Rough figures, taken from calculations and perturbed at random

Within approximate HSE06, the (Va_{Hf} + F_{O}) complex in orthorhombic hafnium(IV) oxide in Pca21 (remark: F_O–v_Hf can rearrange into a lower defect; v_Hf(-4) may not be converged; v_Hf can rearrange into a lower defect) is found to have a binding energy (energy cost of separating the pair) for (F_{O}-Va_{Hf})^-3 from F_{O}^+1 + Va_{Hf}^-4 of 1.88 eV.